Machine-learning estimates, not calculations

| Crystal | Theory | Remark | Work of separation [J/m²] |
|---|---|---|---|
| cubic InSb(100) covered by CsCl-type PrHg(111) | ML-predicted r²SCAN+rVV10 | this method failed a lab check: work of separation | 2.11 |
| P213 PdGa(110) on Im-3m W(110) | ML-predicted r²SCAN+rVV10 | - | 3.91 |
| Cr(110)/scheelite-type BaWO4(101) interface | ML-predicted r²SCAN+rVV10 | this method failed a lab check: a work of adhesion's change between two substrates | 0.7 |
| tetragonal Hf3Ge2(110) covered by B2 YAg(100) | ML-predicted r²SCAN+rVV10 | - | 3.4 |
| tetragonal CdSiAs2(101) covered by hexagonal InGaO3(11-20) | ML-predicted r²SCAN+rVV10 | - | 0.78 |
| Pmn21 AgCd2GaS4(010) on P-3m1 CaMg2As2(10-11) | ML-predicted r²SCAN+rVV10 | - | 0.67 |
| B20 PdGa(111) covered by tetragonal CuAu(110) | ML-predicted r²SCAN+rVV10 | - | 2.69 |
| tetragonal Ba3In2O6(001) covered by tetragonal Mo5Si3(100) | ML-predicted r²SCAN+rVV10 | this method failed a lab check: work of separation | 2.39 |